Surrogate-model predictions

ML-estimated r2SCAN+rVV10 run on hexagonal NiSb(10-10) deposited on tetragonal LaOCl(001) (remark: this method failed a lab check: work of separation) finished: W_sep = 0.25 J m⁻²
ML-estimated r2SCAN+rVV10 run on cubic Ta(111) deposited on orthorhombic Cr₃C₂(001) finished: W_sep = 4.74 J m⁻²
ML-estimated r2SCAN+rVV10 run on tetragonal NbIr(101) deposited on trigonal SrMg₂Bi₂(0001) (remark: this method failed a lab check: work of separation) finished: W_sep = 1.78 J m⁻²
ML-estimated r2SCAN+rVV10 run on cubic YP(100) deposited on orthorhombic FeAs₂(101) (remark: this method failed a lab check: work of separation) finished: W_sep = 1.24 J m⁻²
ML-estimated r2SCAN+rVV10 run on Fe(110)/Si-ended RuSi(111) (caesium chloride structure) interface (remark: this method has passed no lab check, and failed one on pairs that react) finished: W_sep = 3.92 J m⁻²
ML-estimated r2SCAN+rVV10 run on Fm-3m Pd(111) on Pm-3m NdCd(110) finished: W_sep = 3.75 J m⁻²
ML-estimated r2SCAN+rVV10 run on cubic ZnSe(110) deposited on tetragonal Cu₂CdGeSe₄(001) finished: W_sep = 0.34 J m⁻²
ML-estimated r2SCAN+rVV10 run on cubic ZnS(110) deposited on orthorhombic Na₂PtO₂(011) finished: W_sep = 0.45 J m⁻²
ML-estimated r2SCAN+rVV10 run on cubic Pt(100) deposited on hexagonal NbSi₂(0001) finished: W_sep = 5.07 J m⁻²
ML-estimated r2SCAN+rVV10 run on hexagonal PdTe(10-10) deposited on hexagonal Pd₂Si(0001) finished: W_sep = 1.76 J m⁻²
ML-estimated r2SCAN+rVV10 run on P63/mmc Co(10-10) on P63/mmc Ru(0001) finished: W_sep = 4.41 J m⁻²
ML-estimated r2SCAN+rVV10 run on P4/mmm CoPt(001) on Fm-3m ZrN(100) finished: W_sep = 2.95 J m⁻²